Estimates, from a fitted model

# ML-estimated static dielectric constant; ML-estimated highest zone-center phonon frequency [cm⁻¹]; ML-estimated thermal conductivity [W/(m K)]
PbZr0.18Ti0.82O3: 123 782 1.69
SbF5: 4.89 745 2.57
InTa3Sr3O12: 30.0 872 1.29
Zn0.96Cd0.04MoO4: 8.4 924 2.15
YVS4 [I41/amd]: 11.3 489 3.44
Mn2Cs2S3O12: 7.1 1240 1.47
Yb6MoSe12: 17.9 238 0.89
SnMgMn2O6: 13.9 682 4.25
NiAs2H7NO8: 5.8 2838 1.32
SrNi3As4O14: 8.6 942 2.92
Te2OsO6 [P21/c]: 18.0 789 2.97
Ba2Pr0.2Gd0.8TaO6: 37.9 786 2.21
NiLiAsO4 [#95]: 8.2 878 4.87
Sn4Cu3CaO12: 18.1 711 4.39
TiTaYbSe6: 35.3 278 1.50
SeI4: 7.6 220 0.62
KSr2SiO4H: 10.1 1738 1.56
TaDyBa2O6: 35.3 818 3.06
Zn3Sb2H4O10 [#15]: 10.8 2283 2.67
GaTiTaO6: 35.8 875 3.92
W2ScLiO8: 16.3 927 3.29
Sr2ZnGe2Te7: 13.1 262 0.63
Sr3Ta2ZnO9: 32.2 843 2.32
ErBa4B3O10: 11.6 1306 1.57